Machine-learning estimates, not calculations

La on W's site next to Li on W's site in 2H-WS2 in P63/mmc was studied in estimated HSE06, where its binding energy (positive if they attract) (La_W(0) + Li_W(-1) → La_W–Li_W(-1)) equals 1.98 eV. Be on Al's site next to interstitial Mn in α-Al2O3 in R-3c was studied in ML-estimated HSE06, where its binding energy (positive if they attract) (Be_Al(-1) + Mn_i(-1) → Be_Al–Mn_i(-2)) equals 0.13 eV. Within ML-estimated HSE06, a Cu–B defect pair (Cu_C–B_Si) in 4H-silicon carbide is found to have a binding energy (positive if they attract) (B_Si(-1) + Cu_C(+1) → B_Si–Cu_C(0)) of 2.14 eV. Within ML-predicted HSE06, a vacancy–Se defect pair (Vac_O–Se_O) in magnesium oxide is found to have a binding energy (positive if they attract) (Se_O(0) + v_O(+2) → Se_O–v_O(+2)) of 0.8 eV. Within estimated HSE06, As on Zn's site next to interstitial H in wurtzite ZnO in P63mc is found to have a binding energy (positive if they attract) (As_Zn(+1) + H_i(+1) → As_Zn–H_i(+2)) of -0.05 eV. A Te–Mg defect pair (Te_O–Mg_Ga) in IGZO in P2/m (chemically ordered alloy) was studied in surrogate HSE06, where its binding energy (positive if they attract) (between neutral defects) equals 1.41 eV. Within surrogate HSE06, Ag on B's site next to Si on B's site in h-BN in P63/mmc is found to have a binding energy (positive if they attract) (Ag_B(0) + Si_B(+1) → Ag_B–Si_B(+1)) of 0.82 eV. A Zn–Ag defect pair (Zn_Si–Ag_Si) in silicon was studied in ML-estimated HSE06, where its binding energy (positive if they attract) (Fermi level at mid-gap) equals 1.69 eV. Ge on Ga's site next to interstitial N in β-Ga2O3 in C2/m was studied in estimated HSE06, where its binding energy (positive if they attract) (between neutral defects) equals 1.91 eV. Within surrogate HSE06, a F–Cr defect pair (F_i–Cr_i) in alpha-quartz silica in P3221 is found to have a binding energy (positive if they attract) (between neutral defects) of 4.38 eV. A C–C defect pair (C_i–C_Cu) in cuprite (cuprous oxide) was studied in ML-HSE06, where its binding energy (positive if they attract) (C_Cu(+1) + C_i(0) → C_Cu–C_i(+1)) equals 2.79 eV. A Li–Mo defect pair (Li_i–Mo_Ti) in anatase (titanium dioxide) was studied in ML-estimated HSE06, where its binding energy (positive if they attract) (Mo_Ti(+1) + Li_i(+1) → Mo_Ti–Li_i(+2)) equals -0.1 eV. Within ML-HSE06, a K–Ca defect pair (K_i–Ca_Ga) in CuAu-type InGaAs2 (chemically ordered alloy) is found to have a binding energy (positive if they attract) (Fermi level at the valence band's top) of 0.41 eV. Within surrogate HSE06, P on N's site next to interstitial Mn in β-Si3N4 in P63/m is found to have a binding energy (positive if they attract) (between neutral defects) of 0.55 eV. Within ML-estimated HSE06, As on N's site next to interstitial Fe in wurtzite AlN in P63mc is found to have a binding energy (positive if they attract) (Fermi level at the conduction band's bottom) of 0.34 eV. Within ML-predicted HSE06, a Sc–Be defect pair (Sc_Al–Be_Al) in aluminum arsenide is found to have a binding energy (positive if they attract) (Be_Al(-1) + Sc_Al(0) → Be_Al–Sc_Al(-1)) of 0.06 eV. Cl on Te's site next to Ti on Cd's site in zinc-blende CdTe in F-43m was studied in ML-predicted HSE06, where its binding energy (positive if they attract) (Fermi level at mid-gap) equals 0.25 eV. A Cu–Ta defect pair (Cu_i–Ta_Hf) in monoclinic hafnium oxide was studied in ML-predicted HSE06, where its binding energy (positive if they attract) (Ta_Hf(0) + Cu_i(0) → Ta_Hf–Cu_i(0)) equals 0.66 eV. An Y–Mg defect pair (Y_Si–Mg_Hf) in hafnon (hafnium silicate) was studied in estimated HSE06, where its binding energy (positive if they attract) (Mg_Hf(+1) + Y_Si(+1) → Mg_Hf–Y_Si(+2)) equals 1.38 eV. Within ML-HSE06, a Cu–Ag defect pair (Cu_i–Ag_Ge) in germanium is found to have a binding energy (positive if they attract) (Ag_Ge(-2) + Cu_i(+1) → Ag_Ge–Cu_i(-1)) of 0.86 eV. Within ML-predicted HSE06, a H–In defect pair (H_i–In_Zr) in m-zirconia is found to have a binding energy (positive if they attract) (In_Zr(-1) + H_i(-1) → In_Zr–H_i(-2)) of -0.08 eV. Ag on Y's site next to a vacancy of O in cubic Y2O3 in Ia-3 was studied in ML-estimated HSE06, where its binding energy (positive if they attract) (Ag_Y(0) + v_O(+2) → Ag_Y–v_O(+2)) equals 1.14 eV. P on N's site next to W on Ga's site in wurtzite GaN in P63mc was studied in ML-estimated HSE06, where its binding energy (positive if they attract) (P_N(0) + W_Ga(+2) → P_N–W_Ga(+2)) equals 0.35 eV. A Cl–F defect pair (Cl_i–F_O) in hexagonal lanthanum oxide was studied in ML-predicted HSE06, where its binding energy (positive if they attract) (F_O(+1) + Cl_i(-1) → F_O–Cl_i(0)) equals 0.61 eV.